{"compound": "Ga3InSi5", "space_group": "C2/c, monoclinic", "method": "ML-DFT (r2SCAN)", "optical reflectivity R at 550 nm [%]": 56}
{"compound": "CdIn2HgS9", "space_group": "I-42m, tetragonal", "method": "ML-r2SCAN+rVV10 shifted to the HSE06 gap", "estimated onset energy in excess of the band gap E_g [eV]": 0.17}